Rough figures, taken from calculations and perturbed at random

compound, symmetry, case, functional, remark, result
α-Al2O3, R-3c, Zr on Al's site next to Zr on Al's site, approximate HSE06, -, (-/2-) charge transition level above the VBM 7.6 eV
Mg1 O1, #225, "interstitial Cl (Cl_i) diffusion, rock-salt, +1 charge state", approximate r2SCAN, -, three-dimensional migration energy 2.07 eV
β-Si3N4, -, Si–Al defect pair (Si_N–Al_Si), approximate HSE06, -, (2+/0) charge transition level above the VBM 1.94 eV
bixbyite In2O3, #206, vacancy–Si defect pair (V_In–Si_In), approximate HSE06, the host may rearrange around Si_In–v_In(+1), (+/2-) charge transition level above the VBM 1.55 eV
zincblende InP, #216, vacancy–Sn defect pair (V_P–Sn_In), approximate HSE06, -, (2+/0) charge transition level above the VBM 1.18 eV
C1 Si1, #216, "interstitial Zn (Zn_i) diffusion, 3C, +2 charge state", approximate HSE06, -, three-dimensional migration energy 1.83 eV
zincblende GaP, #216, H–Si defect pair (H_i–Si_Ga), approximate HSE06, -, (2+/0) charge transition level above the VBM 0.99 eV
wurtzite GaN, -, H–C defect pair (H_i–C_Ga), approximate HSE06, -, association energy for C_Ga^{+} + H_i^{+} -> (C_Ga-H_i)^{2+} (energy released on pairing) 1.54 eV
monoclinic HfO2, P21/c, C on O's site next to Zr on Hf's site, approximate HSE06, -, association energy for neutral pair from neutral constituents (energy released on pairing) 0.31 eV
w-AlN, -, Sc–Hf defect pair (Sc_Al–Hf_Al), approximate HSE06, -, association energy for Fermi energy at the valence band edge (energy released on pairing) 0.03 eV
m-ZrO2, -, Mg-for-Zr substitution, approximate HSE06, the host may rearrange around Mg_Zr(+1), (+/0) charge transition level above the VBM 0.57 eV
W, #229, "W-vacancy-assisted migration of W-site In, bcc", approximate r2SCAN, -, three-dimensional migration energy 2.08 eV
α-quartz SiO2, #154, Cu–C defect pair (Cu_i–C_Si), approximate HSE06, C_Si–Cu_i can rearrange into a lower defect, association energy for neutral pair from neutral constituents (energy released on pairing) 1.56 eV
O2 Sn1, #136, "interstitial vanadium diffusion, rutile, +3 charge state, unpaired electrons: 2", approximate r2SCAN, -, migration barrier height along [0 0 1] 1.1 eV
ZnSe, F-43m, "N migration by the interstitial mechanism, zinc-blende, charge +1, unpaired electrons: 2", approximate HSE06, "If the spin changes on the way, to 0 unpaired electrons, the barrier in r2SCAN could be as low as 0.99 eV; If the spin changes on the way, to 0 unpaired electrons, the barrier in HSE06 could be as low as 1.06 eV; In r2SCAN, in the smaller cell, this record's own spin lies at only 0.99 eV at the highest saddle of the path with 0 unpaired electrons", three-dimensional migration energy 1.15 eV
2H-MoS2, P63/mmc, Se on S's site next to interstitial H, approximate HSE06, -, association energy for Se_S^{0} + H_i^{-} -> (Se_S-H_i)^{-} (energy released on pairing) -0.14 eV
Ag, #225, "Ag-vacancy-assisted migration of Ag-site Mn, fcc", approximate r2SCAN, -, three-dimensional migration energy 0.68 eV
Hf1 O4 Zr1, #7, "vacancy–Al defect pair (V_O–Al_Zr), alloy with ordered site occupancy", approximate HSE06, -, (+/0) charge transition level above the VBM 4.14 eV
As1 Ga1, #216, "interstitial Hf (Hf_i) diffusion, zinc-blende, +2 charge state, unpaired electrons: 2", approximate r2SCAN, "The search reached its limit of time before it had tried every likely hop, so a lower path is likelier than usual; If the spin changes on the way, to 0 unpaired electrons, the barrier in r2SCAN could be as low as 0.98 eV; If the spin changes on the way, to 0 unpaired electrons, the barrier in HSE06 could be as low as 1.01 eV", three-dimensional migration energy 1.49 eV
hexagonal La2O3, -, Zr–Si defect pair (Zr_La–Si_La), approximate HSE06, the host may rearrange around Si_La–Zr_La(0), association energy for Si_La^{-} + Zr_La^{+} -> (Si_La-Zr_La)^{0} (energy released on pairing) 0.49 eV
O4 Si1 Zr1, #141, Y–Al defect pair (Y_Zr–Al_Si), approximate HSE06, -, (0/-) charge transition level above the VBM 0.21 eV